GePtF4 [C2/c] / ML-DFT-r2SCAN / εs 8.6
Al(NO3)3 [P-3c1] / ML-r2SCANh / εs 4.17
Bi3InTe6 [R3m] / ML-r2SCAN and r2SCAN+rVV10 / εs 73
AcPuN2Br [P21/m] / ML-DFT-r2SCAN / εs 19.9
RbMnF4 [P21/c] / ML-r2SCAN+U and HSE06 / εs 6.37
Am2TiO5 [P21/c] / ML-DFT-r2SCAN / εs 17.1
Sr2BiInS5 [C2] / ML-r2SCAN+rVV10 / εs 24.6
Al2CTe [I-42d] / ML-DFT-r2SCAN / εs 12.7
SrI2·2H2O [C2/c] / ML-DFT-r2SCAN / εs 8.3
Sr7PBrN2Cl4 [C2/m] / ML-r2SCAN and r2SCAN+rVV10 / εs 11.0
CaNiWO4 [Imma] / ML-r2SCAN+U and HSE06 / εs 12.5
Sr2Lu2ZrHgS8 [P21] / ML-DFT-r2SCAN / εs 21.1
Sr11Zr2Te3O24 [R3m] / ML-DFT-r2SCAN / εs 15.8
CoTiTa2O8 [C2/m] / ML-r2SCAN+rVV10, with HSE06's ε∞ / εs 63.5
SrLaGa2O5 [Cmm2] / ML-r2SCANh / εs 17.4
Ag3PO4 [P-43m] / ML-DFT-r2SCAN / εs 9.9
cubic Cr3B7O13Br boracite / ML-r2SCAN+U and HSE06 / εs 10.4
Na3NdBr6 [R-3] / ML-r2SCAN and r2SCAN+rVV10 / εs 6.34
MgMnSiS4 [Pnma] / ML-r2SCAN+U and HSE06 / εs 9.3
AcScGeO5 [C2/c] / ML-DFT-r2SCAN / εs 17.8
AlS3 [P1] / ML-r2SCAN and r2SCAN+rVV10 / εs 6.50
AgInSnTe4 [I-4] / ML-r2SCAN and r2SCAN+rVV10 / εs 13.3
PbGe7O16 [P1] / ML-DFT-r2SCAN / εs 6.11
Cu2Fe3CrO8 [P2221] / ML-DFT-r2SCAN / εs 17.0
Ag2WS4 [I-42m] / ML-r2SCAN and r2SCAN+rVV10 / εs 6.25
KOsPb2F9 [Pna21] / ML-r2SCAN and HSE06 / εs 12.7
K3Rb4Na2V3O12 [P-1] / ML-DFT-r2SCAN / εs 8.2
Ra2Ge5Si3S18 [P-6] / ML-DFT-r2SCAN / εs 8.8
BaAu2Te2 [Fmmm] / ML-r2SCAN and r2SCAN+rVV10 / εs 17.3
Ba2AlNbO6 [Fm-3m] / ML-DFT-r2SCAN / εs 27.4
LaGa3O6 [P63/mmc] / ML-DFT-r2SCAN / εs 16.3
Sr2MoO5 [C2/m] / ML-DFT-r2SCAN / εs 9.0